Surrogate-model predictions

With surrogate r2SCAN+rVV10, we obtain for cubic TaN(100) grown on IrO₂(100) a work of separation of 4.6 J/m².